Learned estimates of DFT results for known or invented materials (not calculations):

formula; symmetry; method; plasma frequency [eV]
TiNiRhSn; F-43m; ML-r2SCAN; 3.10
Ga₂Ag₄Ba; Cmmm, #65; ML-r2SCAN; 5.35
ZnRh₃Mg₂; C2, #5; ML-r2SCAN; 4.63
Au₆Sc₅Sb; Immm, #71; ML-r2SCAN; 3.27
Sc6Pd7Al16; Fm-3m; ML-r2SCAN; 2.59
Th2Pd4Cu3; C2/m; ML-r2SCAN; 3.63
Mg₂YLa₂; P2₁/m, #11; ML-r2SCAN; 2.10
Ga₁₆Fe₃Sr₄; P4/mmm, #123; ML-r2SCAN; 2.33